ML estimates (not simulated directly):

crystal, space group, case, functional, remark, result
stack of two HfTe₂ monolayers, -, -, ML-r²SCAN+rVV10, this method failed a lab check, work of adhesion (W_ad) 0.31 J/m2
a-La₂O₃/SiGe₃ gate stack, -, -, ML-r²SCAN with hybrid band edges, a learned potential made the glass; this method failed a lab check, CBM of the insulator relative to the semiconductor 2.4 eV
Pu₂SeO₆, P3̄m1, -, ML-r²SCAN+U, -, average electron effective mass 9 m0
P-3m1 Co2AlSi2(11-20) on P63mc InN(11-20), -, -, ML-r²SCAN+rVV10 with HSE06 band edges, this method failed a lab check, E_c − E_F at the interface -0.8 eV
Dy6In4Te3S12, Imma, (011) surface, ML-r²SCAN+rVV10, 4f levels left out, IP 5.6 eV
Cr18Si5O33(CH3)5(BO3), P3, -, ML-r²SCAN+U+rVV10, -, ΔE_f -1.8 eV/atom
P31c Si3N4(10-10) on F-43m NbRuSb(110), -, -, ML-r²SCAN+rVV10 with HSE06 band edges, -, VBM of the film relative to the substrate -1.7 eV
NiRhBi₄, P2₁/c, -, ML-r²SCAN, -, plasma frequency 3.3 eV
LuScInAgS₆, P1̄, -, ML-r²SCAN, -, rigidity modulus 23 GPa
P-3c1 Mg4Ta2O9(0001) on P63/mmc MgMoN2(0001), -, -, ML-r²SCAN+rVV10, this method failed a lab check, ideal work of separation (W_sep) 2.9 J/m2
Zn6Mn2As2S5, P42/nmc, -, ML-r²SCAN+rVV10, -, rigidity modulus 31 GPa
Sb in Cu at 750 K, -, -, ML-r²SCAN, -, ΔG_seg at grain boundaries -0.7 eV
iron monoarsenide (101̄1), P6₃/mmc, -, ML-r²SCAN+rVV10, -, work function 4.7 eV
"Ba₀.₅Ca₀.₅HfO₃/AgTaO₃ interface, (001) orientation, at the in-plane lattice constant of KTaO₃", -, -, an ML model of a dielectric-dependent hybrid + SOC, this method failed a lab check, CBM of the second layer relative to the first layer -1.8 eV
P21/m HfTe3(001) on F-43m GaAs(100), -, -, ML-r²SCAN+rVV10, this method failed a lab check, ideal work of separation (W_sep) 0.4 J/m2
SbS2, P21/c, "(10-2) surface, from the bulk band edges", ML-r²SCAN, -, IP 5.3 eV